Li5Mn2F12 (space group C2/m) | ML-r2SCAN+U shifted to the HSE06 gap | predicted absorption threshold measured from the band-gap energy 0.12 eV
Sb₂OS₂ (space group Cmc2₁) | ML-r2SCAN+rVV10 shifted to the HSE06 gap | predicted absorption threshold measured from the band-gap energy 0.25 eV
KGaOSe (space group Cc) | ML-r2SCAN shifted to the HSE06 gap | predicted absorption threshold measured from the band-gap energy 0.08 eV
C11H21CrO6 (space group P-1) | ML-r2SCAN+rVV10 shifted to the HSE06 gap | predicted absorption threshold measured from the band-gap energy 0.08 eV
Pr3CCl5 (space group P-1) | ML-r2SCAN+rVV10 shifted to the HSE06 gap (remark: 4f levels left out) | predicted absorption threshold measured from the band-gap energy 0.10 eV
BaAl₂S₄ (space group Cccm) | ML-r2SCAN shifted to the HSE06 gap | predicted absorption threshold measured from the band-gap energy 0.46 eV
Cs₃Cd₂MnF₉ (space group P-3m1) | ML-r2SCAN+rVV10 shifted to the HSE06 gap | predicted absorption threshold measured from the band-gap energy 1.63 eV
RaCrGa₂BAsS₈ (space group Pnma) | ML-r2SCAN+rVV10 shifted to the HSE06 gap | predicted absorption threshold measured from the band-gap energy 0.11 eV
YTaO4 (space group C2/c) | ML-r2SCAN shifted to the HSE06 gap | predicted absorption threshold measured from the band-gap energy 0.29 eV
YSbO₄ (space group P2/c) | ML-r2SCAN shifted to the HSE06 gap | predicted absorption threshold measured from the band-gap energy 0.25 eV
Ba₂MgFe₂Al₂P₄O₁₈ (space group P-1) | ML-r2SCAN+U shifted to the HSE06 gap | predicted absorption threshold measured from the band-gap energy 1.22 eV
BaBi₂S₄ (space group Pnma) | ML-r2SCAN shifted to the HSE06 gap + spin-orbit coupling | predicted absorption threshold measured from the band-gap energy 0.15 eV
Na₆ZnBr₈ (space group Fm-3m) | ML-r2SCAN shifted to the HSE06 gap | predicted absorption threshold measured from the band-gap energy 0.12 eV
CsBr₄Cl (space group P2₁) | ML-r2SCAN+rVV10 shifted to the HSE06 gap | predicted absorption threshold measured from the band-gap energy 0.09 eV
Rb₂CuAuO₄ (space group Amm2) | ML-r2SCAN shifted to the HSE06 gap | predicted absorption threshold measured from the band-gap energy 0.49 eV
Sr2ScLuS5 (space group Cmc21) | ML-r2SCAN shifted to the HSE06 gap | predicted absorption threshold measured from the band-gap energy 0.68 eV